Approximate values from a learned model for possibly hypothetical materials (not first-principles results):

ML-r²SCAN run on tetragonal P2RhSrTi (I-4m2) finished: free-carrier plasma frequency = 2.74 eV
ML-r²SCAN run on tetragonal Si18Sn12Ta10Ti25W15 (P-42m) finished: free-carrier plasma frequency = 2.14 eV
ML-r²SCAN run on tetragonal Au2Pb5Zn (I4/mcm) finished: free-carrier plasma frequency = 4.81 eV
ML-r²SCAN run on triclinic BaCoFe5Ru5 (P1) finished: free-carrier plasma frequency = 2.12 eV
ML-r²SCAN run on hexagonal Sn6TbZn6 (P6/mmm) finished: free-carrier plasma frequency = 5.16 eV
ML-r²SCAN run on Zn6CrGa (I4mm) finished: free-carrier plasma frequency = 5.04 eV
ML-r²SCAN run on Rh4Ge3As (Pm) finished: free-carrier plasma frequency = 3.46 eV
ML-r²SCAN run on tetragonal Ag4MgY5 (P4/mmm) finished: free-carrier plasma frequency = 4.02 eV
ML-r²SCAN run on trigonal Au2Pd3Pt5Y2 (P-3m1) finished: free-carrier plasma frequency = 3.87 eV
ML-r²SCAN run on monoclinic Au5Co2Pd10W3 (C2) finished: free-carrier plasma frequency = 2.68 eV
ML-r²SCAN run on triclinic GaMg4Sn2 (P1) finished: free-carrier plasma frequency = 3.31 eV
ML-r²SCAN run on cubic BiCr2Fe2Pd5 (Fd-3m) finished: free-carrier plasma frequency = 3.39 eV